Estimated by a model fitted to DFT

hexagonal La2O3, complex of substitutional As on the La site and Nb on the La sublattice at nearest-neighbour separation
functional: ML-HSE06
E_B (neutral): 0.93 eV

Si-I, nearest-neighbor pair of a Ni interstitial and a S atom occupying a Si site
functional: ML-HSE06
binding energy for all-neutral constituents: 0.43 eV

monoclinic HfO2 [P21/c], Y_Hf-Li_i pair
functional: ML-predicted HSE06
binding energy of the complex formed via Y_Hf(-1) + Li_i(+1) → Y_Hf–Li_i(0): 0.32 eV

theta-Al2O3, Ba on Al's site next to P on O's site
functional: ML-predicted HSE06
remark: shallow levels aren't counted
thermodynamic +4/+2 level above the valence band: 1.1 eV

low quartz (SiO2), P_Si substitution beside copper at a silicon site
functional: ML-estimated HSE06
binding energy (positive if they attract) (Fermi level at the conduction band's bottom): -0.35 eV

InGaZnO4 [P2/m], complex of a Sc_In substitution and a Zn_Ga substitution, an ordered alloy
functional: ML-predicted HSE06
remark: shallow levels aren't counted
position of the 0/-1 level above the VBM: 0.65 eV

β-Ga2O3, Fe on Ga's site next to Fe on Ga's site
functional: ML-HSE06
remark: shallow levels aren't counted
ε(+1/0) − E_V: 0.67 eV

wurtzite GaN, complex of substitutional Y on the Ga sublattice and Y at a Ga site
functional: ML-estimated HSE06
binding energy of the 0 complex: -0.11 eV